Machine-learning estimates, not calculations

Task: estimate the ML-r²SCAN+rVV10 result for Nb3S4(11-20) deposited on TmIn3(100).
Answer: work of separation (WoS) 1.37 J/m^2